Surrogate-model predictions for real and hypothetical materials (not first-principles results):

Q: What does ML-r²SCAN give for LiSbSe2 (Cc) (remark: without LO-TO splitting)?
A: The highest zone-center phonon frequency is 273 cm-1.